Predictions of a model fitted to DFT for known or invented materials.

## W₇₈Al₁₃Mo₉ glass (at.%)
ML-r2SCAN results
remark: a learned potential made the glass; the modulus is about 15% above a fully relaxed glass's
Young modulus: 217 GPa

## Ge₂₆As₅Se₆₉ glass (at.%)
ML-r²SCAN+rVV10 results
remark: a learned potential made the glass
Young modulus: 13.8 GPa

## amorphous Si91B9 oxynitride with 33% N
ML-r²SCAN+rVV10 results
remark: a learned potential made the glass
Young modulus: 113 GPa

## Zn₃₈Sb₁₀Te₃₃Se₁₉ glass (at.%)
ML-r²SCAN+rVV10 results
remark: a learned potential made the glass
Young modulus: 32.4 GPa

## amorphous Mg54Ge26Hf20 oxide
ML-r²SCAN+rVV10 results
remark: a learned potential made the glass
Young modulus: 119 GPa

## (HfO₂)₀.₈₈₃(La₂O₃)₀.₀₇₈(Al₂O₃)₀.₀₃₉ glass
ML-r²SCAN+rVV10 results
remark: a learned potential made the glass
Young modulus: 136 GPa

## amorphous Si60Ti16La15B9 oxide
ML-r²SCAN+rVV10 results
remark: a learned potential made the glass
Young modulus: 64 GPa

## amorphous Co55P27C10B8
ML-r2SCAN results
remark: a learned potential made the glass; the modulus is about 15% above a fully relaxed glass's
Young modulus: 168 GPa